Estimates for ideal, clean interfaces

Fm-3m Pt(111) on F-43m InAs(111)A by estimated r2SCAN+rVV10 (remark: this method failed a lab check: work of separation) => work of separation 2.7 J/m²